Values estimated by a neural network for materials that may not exist (not calculations).

crystal  space group  method  shear modulus of elasticity [GPa]
AuNi4Cu11  Cm  ML-r2SCAN  60